crystal  symmetry  theory  remark  result
amorphous Ni19Ge5Te33Se43  -  ML-r2SCAN+rVV10  a learned potential made the glass  modulus of elasticity in tension 22.3 GPa
Sc4Pd2ZnIn  R-3m  ML-r2SCAN meta-GGA  -  shear modulus 36.0 GPa
tetragonal Bi2O2Te(101) on top of hexagonal WSe2(0001)  -  ML-r2SCAN+rVV10 with HSE06 band edges  -  valence band offset ΔEv (positive if lower in the substrate) 0.76 eV
F-43m AlP(111)A on I-42d CuInS2(101)  -  ML-r2SCAN+rVV10  this method failed a lab check  interfacial work of separation 1.68 J/m2
Immm V3B4(001) on P-3m1 CaMg2Sb2(0001)  -  ML-r2SCAN+rVV10 with HSE06 band edges  this method failed a lab check  n-SBH 0.17 eV
amorphous Mo81Ta19 oxide  -  ML-r2SCAN meta-GGA  a learned potential made the glass  zero-frequency dielectric constant 14.8
RhOCl  P-1  ML-r2SCAN meta-GGA  -  bulk modulus B 36.6 GPa
Sr14Ta7GaO33  P-421m  ML-r2SCAN meta-GGA  without LO-TO splitting  top zone-centre optical mode 867 cm^-1